Rough figures, taken from calculations and perturbed at random.

For TiS/4H-SiC(000-1) (remark: this method failed its lab check), the approximate r²SCAN with HSE06 band edges Schottky barrier height for holes is 2.05 eV.
The short answer is that the approximate r²SCAN+rVV10 with HSE06 band edges Schottky barrier height for holes for P4/mmm NbRu(101) on Fm-3m NaH(100) (remark: this method failed a lab check: a barrier's change between two metals on one substrate) is 3.2 eV.
Question: For a cubic YMg(110)/monoclinic ZrS3(001) Schottky contact (remark: this method failed a lab check: a barrier's change between two metals on one substrate), what is the Schottky barrier height for holes in approximate r²SCAN+rVV10 with HSE06 band edges? Answer: about 2.4 eV.
In this work, the Schottky barrier height for holes for a fcc Pt(111)/orthorhombic Sn2S3(001) Schottky contact (remark: this method failed a lab check: a barrier's change between two metals on one substrate) at the approximate r²SCAN+rVV10 with HSE06 band edges level is about 0.44 eV.
For RhO2/AlGaSb2(110) (remark: this method failed its lab check), the Schottky barrier height for holes at the approximate r²SCAN with HSE06 band edges level of theory is -0.1 eV.
